Output of a DFT surrogate.

We ran ML-r²SCAN on the Pt host with Mg solute at T = 700 K and found that its ΔG_seg at grain boundaries is 0.0 eV.
We ran ML-r²SCAN on selenium in hexagonal close-packed cobalt at 550 K and found that its ΔG_seg at grain boundaries is -0.7 eV.
We ran ML-r²SCAN on germanium in hexagonal close-packed cobalt at 900 K and found that its ΔG_seg at grain boundaries is -0.3 eV.
We ran ML-r²SCAN on the Au host with Br solute at T = 400 K and found that its ΔG_seg at grain boundaries is -0.6 eV.
When the Al host with Ta solute at T = 750 K is calculated with ML-r²SCAN, the ΔG_seg at grain boundaries is -0.3 eV.
We ran ML-r²SCAN on Os in Ni at 750 K and found that its ΔG_seg at grain boundaries is -0.2 eV.
When the Au host with As solute at T = 600 K is calculated with ML-r²SCAN, the ΔG_seg at grain boundaries is -0.4 eV.
We ran ML-r²SCAN on the Rh host with Cd solute at T = 900 K and found that its ΔG_seg at grain boundaries is -0.6 eV.
We ran ML-r²SCAN on the Ag host with Y solute at T = 550 K and found that its ΔG_seg at grain boundaries is -0.4 eV.
We ran ML-r²SCAN on the Ni host with Hg solute at T = 700 K and found that its ΔG_seg at grain boundaries is -0.8 eV.
When silicon in hexagonal close-packed cobalt at 600 K is calculated with ML-r²SCAN, the ΔG_seg at grain boundaries is -0.3 eV.
When the Rh host with K solute at T = 450 K is calculated with ML-r²SCAN, the ΔG_seg at grain boundaries is -1.8 eV.
We ran ML-r²SCAN on the Ir host with Pb solute at T = 850 K and found that its ΔG_seg at grain boundaries is -1.3 eV.
We ran ML-r²SCAN on the W host with Mg solute at T = 550 K and found that its ΔG_seg at grain boundaries is -0.8 eV.
We ran ML-r²SCAN on the Ag host with Sn solute at T = 400 K and found that its ΔG_seg at grain boundaries is -0.2 eV.
When the Au host with Zr solute at T = 600 K is calculated with ML-r²SCAN, the ΔG_seg at grain boundaries is -0.2 eV.
When Ta in Pd at 800 K is calculated with ML-r²SCAN, the ΔG_seg at grain boundaries is 0.0 eV.
When the Ag host with O solute at T = 700 K is calculated with ML-r²SCAN, the ΔG_seg at grain boundaries is -0.3 eV.
We ran ML-r²SCAN on Ba in Ag at 400 K and found that its ΔG_seg at grain boundaries is -1.5 eV.
When the Co host with H solute at T = 500 K is calculated with ML-r²SCAN, the ΔG_seg at grain boundaries is -0.2 eV.
We ran ML-r²SCAN on O in W at 400 K and found that its ΔG_seg at grain boundaries is -3.1 eV.
We ran ML-r²SCAN on the Pd host with Ga solute at T = 400 K and found that its ΔG_seg at grain boundaries is -0.3 eV.
We ran ML-r²SCAN on the Pd host with Zn solute at T = 700 K and found that its ΔG_seg at grain boundaries is -0.1 eV.
When the Rh host with Ru solute at T = 450 K is calculated with ML-r²SCAN, the ΔG_seg at grain boundaries is -0.1 eV.
When O in Ni at 450 K is calculated with ML-r²SCAN, the ΔG_seg at grain boundaries is -1.3 eV.
We ran ML-r²SCAN on gallium in hexagonal close-packed cobalt at 600 K and found that its ΔG_seg at grain boundaries is -0.2 eV.
We ran ML-r²SCAN on Ru in hcp Co at 550 K and found that its ΔG_seg at grain boundaries is -0.2 eV.
We ran ML-r²SCAN on the Cu host with Rh solute at T = 650 K and found that its ΔG_seg at grain boundaries is -0.1 eV.
When Na in Ta at 650 K is calculated with ML-r²SCAN, the ΔG_seg at grain boundaries is -1.0 eV.
We ran ML-r²SCAN on the Au host with Pt solute at T = 650 K and found that its ΔG_seg at grain boundaries is -0.1 eV.
When Ir in Au at 800 K is calculated with ML-r²SCAN, the ΔG_seg at grain boundaries is -0.1 eV.
We ran ML-r²SCAN on the Ni host with F solute at T = 750 K and found that its ΔG_seg at grain boundaries is -1.4 eV.